Machine-learning estimates, not calculations

Calculations on the SrHfO3(001)/Ni(001) interface with ML-estimated r²SCAN+rVV10 (remark: this method failed a lab check: a work of adhesion's change between two substrates) yield a work of separation W_sep of 1.8 J/m^2. Calculations on the tetragonal K2PdCl4(100)/cubic GaP(111)B interface with ML-estimated r²SCAN+rVV10 yield a work of separation W_sep of 0.3 J/m^2. Calculations on the orthorhombic antiperovskite Ba3GeO(010)/tetragonal WO3(001) interface with ML-estimated r²SCAN+rVV10 yield a work of separation W_sep of 1.6 J/m^2. With ML-estimated r²SCAN+rVV10, we obtain for the cubic TaN(100)/tetragonal PdHg(110) interface a work of separation W_sep of 1.8 J/m^2. Calculations on Fm-3m SrF2(111) on Pnma CaH2(100) with ML-estimated r²SCAN+rVV10 yield a work of separation W_sep of 0.7 J/m^2. With ML-estimated r²SCAN+rVV10, we obtain for the hexagonal BN(0001)/orthorhombic SiS2(100) interface a work of separation W_sep of 0.2 J/m^2. With ML-estimated r²SCAN+rVV10, we obtain for the rock-salt NdTe(100)/tetragonal Mo3B2(201) interface a work of separation W_sep of 2.1 J/m^2. Calculations on the cubic YN(100)/tetragonal AlGaAs2(001) [zincblende (100)] interface with ML-estimated r²SCAN+rVV10 yield a work of separation W_sep of 1.1 J/m^2. Calculations on Fm-3m Au(100) on Fm-3m NbN(100) with ML-estimated r²SCAN+rVV10 yield a work of separation W_sep of 1.9 J/m^2. With ML-estimated r²SCAN+rVV10, we obtain for the orthorhombic CaTiO3(010)/tetragonal SrTiN2(001) interface a work of separation W_sep of 2.9 J/m^2. With ML-estimated r²SCAN+rVV10, we obtain for I4/mmm VNi3(001) on R-3m GaGeTe(0001) (remark: this method failed a lab check: work of separation) a work of separation W_sep of 1.3 J/m^2. Calculations on P6/mmm YB2(11-20) on I4/m Hf5Te4(110) with ML-estimated r²SCAN+rVV10 yield a work of separation W_sep of 1.7 J/m^2. With ML-estimated r²SCAN+rVV10, we obtain for Fm-3m TiN(100) on P6/mmm YCo5(0001) a work of separation W_sep of 2.7 J/m^2. With ML-estimated r²SCAN+rVV10, we obtain for the orthorhombic CaTi2O4(001)/cubic HfW2(111) interface a work of separation W_sep of 2.9 J/m^2. With ML-estimated r²SCAN+rVV10, we obtain for the tetragonal CoPt(101)/rhombohedral BaGeF6(11-20) interface (remark: this method failed a lab check: work of separation) a work of separation W_sep of 0.4 J/m^2. Calculations on the tetragonal TiH2(112)/cubic Ir3Ge7(110) interface with ML-estimated r²SCAN+rVV10 yield a work of separation W_sep of 2.4 J/m^2.